Estimated by a model fitted to DFT

Formula  Space group  Case  Theory  Remark  Result
m-HfO2  -  hafnium on the oxygen site next to the lithium interstitial  ML-HSE06  shallow levels aren't counted  (3+/2+) charge transition level above the VBM 3.46 eV
AlN  -  aluminum-vacancy-assisted migration of aluminum-site phosphorus, -3 charge state  ML-HSE06  -  migration barrier 3.13 eV
zinc-blende SiGe  F-43m  Zn on Ge's site next to interstitial F, an ordered alloy  ML-predicted HSE06  -  binding energy of the complex for Fermi energy at the conduction band edge (energy released on pairing) -0.37 eV
c-In2O3  -  calcium replacing indium next to phosphorus replacing oxygen  ML-estimated HSE06  -  binding energy of the complex for Ca_In[1-] + P_O[1+] -> (Ca_In-P_O)[0] (energy released on pairing) 0.64 eV
GaN  -  beryllium replacing gallium next to a native gallium interstitial  ML-HSE06  shallow levels aren't counted  (2+/0) charge transition level below the CBM 0.26 eV
β-Si3N4  P63/m  germanium replacing silicon next to the beryllium interstitial  surrogate HSE06  -  binding energy of the complex for Fermi energy at the conduction band edge (energy released on pairing) 0.34 eV
alpha-Al2O3  R-3c  In on Al's site next to Li on Al's site  estimated HSE06  shallow levels aren't counted  (2+/1+) charge transition level below the CBM 7.97 eV
La2O3  P-3m1  Co migration by the interstitial mechanism, hexagonal, charge +3  ML-predicted HSE06  -  migration barrier 1.34 eV